Wherever a method is named below, the value is a machine-learned estimate of what it would give, not a calculation or measurement. Some random noise has been added.

ML-r2SCAN minimum segregation energy (interface minus semiconductor interior, at the most favourable site) for ZrPt3 on Si(111) with Sn on the Si sublattice at the interface (remark: an idealized interface): -0.7 eV.
Evaluating the segregation energy (final minus initial energy as the dopant leaves the semiconductor interior for the best interface site) for an interface between TiGe2 (C54) and Ge(111) containing Nb at an interstitial site (remark: an idealized interface) with ML-r2SCAN gives about -2.6 eV.
Based on ML-r2SCAN, the interfacial segregation energy for the ScSi/Si(111) interface with an extra Ta atom between lattice sites (remark: an idealized interface) is estimated at about -2.0 eV.
Checked the ML-r2SCAN energy of segregation (dopant at the optimal interface site minus dopant in the semiconductor) for the LaGe/Si(001) interface with Be substituting for Si (remark: an idealized interface) and got -1.46 eV.
Modelling the YIr (relaxed from COD 1523282)/Si(001) heterointerface hosting substitutional Al on the Si site (remark: an idealized interface) with ML-r2SCAN, one finds that the segregation energy per dopant atom is -1.1 eV.
